Machine-learning estimates, not calculations

compound; symmetry; case; method; binding energy for E_F pinned at the host's own trapped hole's level [eV]
polar orthorhombic HfO2; Pca21; Sc on Hf's site next to interstitial Fe; ML-estimated HSE06; 0.63